Surrogate-model predictions

ML-estimated HSE06 gives Cu on Ga's site next to K on Ga's site in β-Ga2O3 [C2/m] a binding energy (positive if they attract) (between neutral defects) of 1.12 eV.